# A fitted model's guesses for materials that may not exist (not calculations)

We ran ML-r2SCAN+rVV10 on I-42d CuInTe2(110) on P3121 Se(10-10) (remark: this method failed a lab check) and found that its ideal work of separation (W_sep) is 0.25 J m-2.
We ran ML-r2SCAN+rVV10 on Pd(111)/TiS₃(001) (remark: this method failed a lab check) and found that its ideal work of separation (W_sep) is 1.54 J m-2.
We ran ML-r2SCAN+rVV10 on CaMg₂N₂(0001)/cubic CuI(100), lattice match 2 (remark: this method failed a lab check) and found that its ideal work of separation (W_sep) is 0.77 J m-2.
We ran ML-r2SCAN+rVV10 on BaCu₂Se₂(100)/B₆O(101̄1) (remark: this method failed a lab check) and found that its ideal work of separation (W_sep) is 2.28 J m-2.